{"compound": "TiAl(101) on top of LaScO3(001) (orthorhombic perovskite structure)", "method": "ML-r2SCAN+rVV10 with HSE06 band edges", "Schottky barrier to the conduction band [eV]": 1.49}
{"compound": "Rb5Gd2Sc3O10", "space_group": "Cmcm, #63", "method": "ML-HSE06", "high-frequency relative permittivity": 3.41}
{"compound": "Sc2Pt on H-terminated diamond(001)", "method": "ML-r2SCAN", "interface energy [J m-2]": 1.57}
{"compound": "amorphous Mo84Zr16 oxynitride with 20% N", "method": "ML-r2SCAN with HSE06's shift", "remark": "a learned potential made the glass; this method failed a lab check", "estimated E_Tauc [eV]": 3.35}
{"compound": "LiCu2O3(105) surface", "space_group": "I-4m2, #119", "method": "ML-r2SCAN", "fluorine adsorption energy calculated with the r²SCAN functional [eV]": 0.42}
{"compound": "CsSbSe2", "space_group": "I4mm, #107", "method": "ML-HSE06", "estimated bandgap energy [eV]": 1.67}
{"compound": "CuPd(110) on top of Mg-terminated KMgF3(001) (cubic perovskite structure)", "method": "ML-r2SCAN+rVV10", "remark": "this method failed a lab check", "interfacial cleavage energy [J m-2]": 0.60}
{"compound": "H32C23O3", "space_group": "Pbcn, #60", "method": "ML-HSE06", "estimated bandgap energy [eV]": 4.49}
{"compound": "Zn(10-10) contact to 1L-ZrSe2", "method": "ML-r2SCAN+rVV10 with HSE06 band edges", "remark": "this method failed a lab check", "Schottky barrier to the conduction band [eV]": 0.26}
{"compound": "glassy W33Ni20Ta16P31", "method": "ML-r2SCAN", "remark": "a learned potential made the glass", "energy of formation [eV atom⁻¹]": -0.22}
{"compound": "AuIn2(111) contact to 1L-Bi2Te3", "method": "ML-r2SCAN+rVV10 with HSE06 band edges", "remark": "this method failed a lab check", "Schottky barrier to the conduction band [eV]": -0.75}
{"compound": "BaZnCrF7", "space_group": "P2_1/c, #14", "method": "ML-r2SCAN+U and HSE06", "static dielectric constant ε0": 8.3}
{"compound": "Ti32ZnFe7N16", "space_group": "Cmcm, #63", "method": "ML-r2SCAN, quasi-harmonic to first order", "r2SCAN-calculated average linear thermal expansivity at T = 300 K [ppm/K]": 7.3}
{"compound": "Pm-3m HoHg(100) on Pbca ZrO2(010)", "method": "ML-r2SCAN+rVV10 with HSE06 band edges", "remark": "this method failed a lab check; 4f levels left out", "Schottky barrier to the conduction band [eV]": 0.69}
{"compound": "InAs/AlxGa1−xSb (x = 0.25) heterojunction, (001) orientation, at the in-plane lattice constant of In0.4375Ga0.5625As", "method": "ML-HSE06 with spin–orbit coupling", "remark": "this method failed a lab check", "conduction-band offset (Al0.25Ga0.75Sb minus InAs) [eV]": 1.04}
{"compound": "NaTaO3/NaSbO3 heterojunction, (001) orientation, at the in-plane lattice constant of SrZr0.25Ti0.75O3", "method": "an ML model of a dielectric-dependent hybrid with spin–orbit coupling", "remark": "this method failed a lab check", "conduction-band offset (NaSbO3 minus NaTaO3) [eV]": -1.67}